Machine-learning estimates for possibly hypothetical materials:

| Compound | Method | Density [g/cm³] |
|---|---|---|
| Si0.42Sc0.39Sr0.19O1.615 glass | an ML model of a learned potential | 3.4 |
| amorphous Si43La31Al26 oxide | an ML model of a learned potential | 3.8 |
| As5In11S84 glass | an ML model of a learned potential | 2.7 |
| amorphous Si36Ti35Sr29 oxide | an ML model of a learned potential | 3.6 |
| S59Sb22Si19 glass | an ML model of a learned potential | 2.8 |
| SrSiOxNy glass (Sr:Si = 53:47, O:N = 76:24) | an ML model of a learned potential | 3.8 |
| amorphous Mg50Si35Sr15 oxynitride with 20% N | an ML model of a learned potential | 3.2 |
| amorphous Si27La4.8Al2.8O65.4 | an ML model of a learned potential | 2.8 |
| As20Se63Te17 glass | an ML model of a learned potential | 4.5 |
| Sb31Se69 glass | an ML model of a learned potential | 5.1 |
| Ge22Sb13Te65 glass | an ML model of a learned potential | 5.6 |
| amorphous Sc60Sb40 oxynitride with 22% N | an ML model of a learned potential | 4.6 |
| SiAlLaOxNy glass (Si:Al:La = 85:9:6, O:N = 91:9) | an ML model of a learned potential | 2.6 |
| Si0.88Sr0.12O1.88 glass | an ML model of a learned potential | 2.5 |
| Ga12Ge40S22Se18Si8 glass | an ML model of a learned potential | 4.1 |
| amorphous As90Ti5Al5 oxide | an ML model of a learned potential | 3.5 |
| amorphous Ta49Al20La17Sb14 oxide | an ML model of a learned potential | 6.0 |
| Ge27Se3Te70 glass | an ML model of a learned potential | 5.3 |
| amorphous Si20S71Te9 | an ML model of a learned potential | 2.2 |
| Si0.76Sr0.18Mg0.06O1.76 glass | an ML model of a learned potential | 2.7 |
| amorphous Si70Sc30 oxide | an ML model of a learned potential | 2.6 |
| Mg0.65Sc0.15Si0.11Ta0.09O1.32 glass | an ML model of a learned potential | 3.9 |
| amorphous Ga18Si16Se66 | an ML model of a learned potential | 3.8 |
| Ga24Sb28Se7Te41 glass | an ML model of a learned potential | 5.5 |
| Al0.4La0.28Si0.18Sc0.14O1.59 glass | an ML model of a learned potential | 4.1 |
| amorphous Ge54Se46 | an ML model of a learned potential | 4.7 |
| SiYAlOxNy glass (Si:Y:Al = 89:8:3, O:N = 77:23) | an ML model of a learned potential | 2.7 |
| Ga40S38Te22 glass | an ML model of a learned potential | 4.1 |
| amorphous P11Se89 | an ML model of a learned potential | 4.0 |
| Sc0.37Al0.34Si0.29O1.645 glass | an ML model of a learned potential | 3.0 |
| amorphous Al58Si42 oxynitride with 12% N | an ML model of a learned potential | 2.7 |
| Sr0.4Al0.3Ta0.3O1.6 glass | an ML model of a learned potential | 5.2 |